Machine-learning estimates, not calculations

{"compound": "A-type lanthanum oxide", "system": "C in an interstitial position paired with Ti on the La site", "method": "estimated hybrid DFT (HSE06)", "association energy ((Ti_La-C_i)^3- formed from Ti_La^1- + C_i^2-, positive = bound) [eV]": 0.77}
{"compound": "hexagonal gallium nitride", "system": "Li in an interstitial position paired with C on the Ga site", "method": "ML-predicted hybrid DFT (HSE06)", "association energy (neutral defects, positive = bound) [eV]": 0.95}
{"compound": "zinc-blende GeSi", "system": "C on the Si site paired with Ag on the Ge site, compositionally ordered alloy", "method": "ML-predicted hybrid DFT (HSE06)", "association energy (E_F at the CBM, positive = bound) [eV]": 0.6}
{"compound": "ferroelectric orthorhombic hafnium oxide", "system": "Na in an interstitial position paired with Mn on the Hf site", "method": "ML-predicted hybrid DFT (HSE06)", "association energy ((Mn_Hf-Na_i)^4- formed from Mn_Hf^3- + Na_i^1-, positive = bound) [eV]": 0.38}